material=LuBr3 [C2/m], property=ML-estimated static dielectric constant, value=6.0
material=Br1 Er1 O1 [P4/nmm], property=ML-estimated static dielectric constant, value=10.5